Surrogate-model predictions

{"formula": "cuprite red copper oxide", "case": "complex of Mn in an interstitial position and H in an interstitial position (Mn_i–H_i)", "xc": "ML-predicted DFT-HSE06", "remark": "shallow levels aren't counted", "E_c − ε(+/0) [eV]": 0.56}
{"formula": "monoclinic hafnium zirconate", "sg": "No. 7", "case": "complex of an Y-for-Hf substitution and a Fe-for-Hf substitution (Y_Hf–Fe_Hf), alloy in an ordered configuration", "xc": "surrogate DFT-HSE06", "remark": "shallow levels aren't counted", "E_c − ε(3-/4-) [eV]": 0.13}
{"formula": "beta-Si3N4", "sg": "P63/m", "case": "Nb on Si's site next to interstitial Cr", "xc": "surrogate DFT-HSE06", "remark": "shallow levels aren't counted", "E_c − ε(2+/+) [eV]": 3.75}
{"formula": "cassiterite (tin(IV) oxide)", "case": "complex of Na in an interstitial position and a Ca-for-Sn substitution (Na_i–Ca_Sn)", "xc": "surrogate DFT-HSE06", "remark": "shallow levels aren't counted", "E_c − ε(+/0) [eV]": 2.28}
{"formula": "4H-carborundum", "case": "complex of a Ge-for-Si substitution and an Au-for-C substitution (Ge_Si–Au_C)", "xc": "ML-estimated DFT-HSE06", "remark": "shallow levels aren't counted", "E_c − ε(+/0) [eV]": 2.21}
{"formula": "zinc-blende indium monophosphide", "case": "complex of a Nb-for-In substitution and a La-for-In substitution (Nb_In–La_In)", "xc": "ML-estimated DFT-HSE06", "remark": "shallow levels aren't counted", "E_c − ε(+/0) [eV]": 0.33}
{"formula": "cubic diindium trioxide", "case": "complex of a Ga-for-In substitution and a Ca-for-In substitution (Ga_In–Ca_In)", "xc": "estimated DFT-HSE06", "remark": "shallow levels aren't counted", "E_c − ε(+/0) [eV]": 2.18}
{"formula": "β-Ga2O3", "sg": "C2/m", "case": "Al on Ga's site next to interstitial Ni", "xc": "ML-predicted DFT-HSE06", "remark": "shallow levels aren't counted", "E_c − ε(2+/+) [eV]": 1.68}